# Approximate values from a learned model for real and hypothetical materials

Crystal & Symmetry & Theory & Real part of the refractive index \\
\hline
monoclinic Tm$_2$Te$_2$O$_7$ & C2/m & ML-HSE06 & 1.95 \\
trigonal LaTi$_3$Cr$_2$Sn$_3$O$_{14}$ & P-31m & ML-r²SCAN+U and HSE06 & 2.30 \\